At the ML-r2SCAN level, CsSbClF$_{3}$ (space group Pbca, #61) (remark: without LO-TO splitting) shows a highest zone-center phonon of 563 cm-1.

According to ML-PBE0, Sc3Al8HO17 (space group P1) (remark: without LO-TO splitting) has a highest zone-center phonon of 1832 cm-1.

At the ML-r2SCAN+rVV10 level, HgBa$_{3}$Te$_{4}$ (space group Cm, #8) (remark: without LO-TO splitting) shows a highest zone-center phonon of 129 cm-1.

According to ML-r2SCAN, K5CuNi3F14 (space group P21) (remark: without LO-TO splitting) has a highest zone-center phonon of 529 cm-1.

According to ML-r2SCAN+rVV10, SnAs$_{2}$Se$_{6}$ (space group R3, #146) (remark: without LO-TO splitting) has a highest zone-center phonon of 301 cm-1.

At the ML-r2SCAN level, Ba4Th2Cu4Te11S7 (space group Pnma) (remark: without LO-TO splitting) shows a highest zone-center phonon of 340 cm-1.

At the ML-r2SCAN+U level, La$_{2}$HgO$_{4}$ (space group C2/m, #12) (remark: without LO-TO splitting) shows a highest zone-center phonon of 656 cm-1.

According to ML-r2SCAN, ZnBe$_{4}$O$_{5}$ (space group I$\bar{4}$, #82) (remark: without LO-TO splitting) has a highest zone-center phonon of 842 cm-1.

At the ML-r2SCAN level, Ba2SnGeO6 (space group Fm-3m) (remark: without LO-TO splitting) shows a highest zone-center phonon of 708 cm-1.

At the ML-r2SCAN level, K$_{2}$GeS$_{6}$O$_{21}$ (space group P$\bar{3}$, #147) (remark: without LO-TO splitting) shows a highest zone-center phonon of 1400 cm-1.

According to ML-r2SCAN, Lu$_{6}$GaBN$_{4}$O$_{6}$ (space group P$\bar{1}$, #2) (remark: without LO-TO splitting) has a highest zone-center phonon of 1295 cm-1.

At the ML-r2SCAN+rVV10 level, CsPbPS$_{4}$ (space group Pnma, #62) (remark: without LO-TO splitting) shows a highest zone-center phonon of 588 cm-1.

According to ML-r2SCAN, Bi$_{2}$Ti$_{3}$O$_{9}$ (space group P3c1, #158) (remark: without LO-TO splitting) has a highest zone-center phonon of 836 cm-1.

At the ML-r2SCAN level, Lu$_{2}$Ti$_{2}$O$_{7}$ (lutetium titanate) (space group Fd$\bar{3}$m, #227) (remark: without LO-TO splitting) shows a highest zone-center phonon of 803 cm-1.

At the ML-HSE06 level, BaSi$_{2}$O$_{5}$ (barium disilicate) (space group Cmce, #64) (remark: without LO-TO splitting) shows a highest zone-center phonon of 1087 cm-1.

At the ML-r2SCAN level, Cs$_{3}$AgF$_{6}$ (space group I4/mmm, #139) (remark: without LO-TO splitting) shows a highest zone-center phonon of 499 cm-1.

According to ML-r2SCAN, Sr$_{7}$Ru(BS$_{3}$)$_{6}$ (space group R$\bar{3}$, #148) (remark: without LO-TO splitting) has a highest zone-center phonon of 895 cm-1.

At the ML-r2SCAN+U level, CaMgTeO5 (space group C2/c) (remark: without LO-TO splitting) shows a highest zone-center phonon of 798 cm-1.

According to ML-PBE0, Cs$_{2}$RbSbO$_{4}$ (space group R$\bar{3}$, #148) (remark: without LO-TO splitting) has a highest zone-center phonon of 734 cm-1.

At the ML-B3LYP level, Zr7TiO16 (space group P3c1) (remark: without LO-TO splitting) shows a highest zone-center phonon of 776 cm-1.

According to ML-r2SCAN, Ir3Pt (space group P63/mmc) (remark: without LO-TO splitting) has a highest zone-center phonon of 192 cm-1.

At the ML-r2SCAN+U level, SnFeBi2O6 (space group P21/c) (remark: without LO-TO splitting) shows a highest zone-center phonon of 606 cm-1.

According to ML-r2SCAN, Cs3NaGe4 (space group Cmcm) (remark: without LO-TO splitting) has a highest zone-center phonon of 286 cm-1.

At the ML-r2SCAN level, CsMgH$_{3}$ (space group P$\bar{1}$, #2) (remark: without LO-TO splitting) shows a highest zone-center phonon of 1352 cm-1.

According to ML-r2SCAN+rVV10, CsGaPoS (space group Cc, #9) (remark: without LO-TO splitting) has a highest zone-center phonon of 366 cm-1.

At the ML-r2SCAN level, Ga$_{3}$BO$_{6}$ (space group Pnma, #62) (remark: without LO-TO splitting) shows a highest zone-center phonon of 1080 cm-1.

According to ML-r2SCAN, Al2BiSe4 (space group P4/nnc) (remark: without LO-TO splitting) has a highest zone-center phonon of 435 cm-1.

At the ML-r2SCAN level, BiOSe (space group I4/mmm, #139) (remark: without LO-TO splitting) shows a highest zone-center phonon of 427 cm-1.

At the ML-r2SCAN level, Sr$_{3}$CaCl$_{4}$F$_{4}$ (space group P4mm, #99) (remark: without LO-TO splitting) shows a highest zone-center phonon of 342 cm-1.

At the ML-r2SCAN level, Gd$_{2}$H$_{4}$S (space group R$\bar{3}$m, #166) (remark: without LO-TO splitting) shows a highest zone-center phonon of 1240 cm-1.

At the ML-r2SCAN level, Ti$_{2}$GeH (space group P6$_{3}$/mmc, #194) (remark: without LO-TO splitting) shows a highest zone-center phonon of 962 cm-1.

At the ML-r2SCAN+U level, VMoF$_{6}$ (space group R$\bar{3}$, #148) (remark: without LO-TO splitting) shows a highest zone-center phonon of 590 cm-1.